Estimates, from a fitted model

For each compound: ML-estimated band gap energy [eV]; ML-estimated atomic volume [Å³/atom]
RbAgSi0.05Sn0.95S3 2.24 27.5
RbPdBr3 1.80 30.9
Ba(AuO)2 2.83 18.96
Y₀.₂In₀.₈N 1.57 15.36
KSbSe₂O₇ 4.32 15.49
Ba₃Ho₂P₄S₁₅.₉Se₀.₁ 3.22 24.7
ordered BiSBr₀.₂₅Cl₀.₇₅ [P4/nmm] 1.84 25.6
Ca₃W₀.₃S₀.₇O₆ 4.53 13.56
Sr₂Ba₂P₂O 1.37 28.2
MnCa₂Rh₄GeO₁₁ 1.56 10.85
ZnIn2Pt2O8 2.04 11.54
K₀.₀₂H₀.₉₈YO₂ 5.76 11.28
CeSi₀.₉₂Ge₀.₀₈Se₄ 1.91 26.7
Na2CeN2 1.78 15.65
KTiAsS₅ 1.53 24.0
Ba2Mn0.02Hg0.98Te5 0.88 35.9
HfCd3Se2Cl6 3.09 25.9
Y₁.₉₈Eu₀.₀₂O₂S 4.74 16.35
GeSSe 2.55 26.3
AgGaSnSe4 1.57 26.1
Cd₃PbSe₂Cl₆ 3.03 26.1
Al0.8Ge0.2C 2.24 11.30
CdCu₀.₁Li₀.₉B₃S₆ 2.83 18.99
Al0.95Ga0.05Sb0.66As0.34 1.58 26.6